# Predictions of a model fitted to DFT for possibly hypothetical materials (not simulated directly)

With ML-r2SCAN+rVV10, we obtain for Ba2AgBi3Ir13Os3 (P-1) an E_form of -0.09 eV per atom.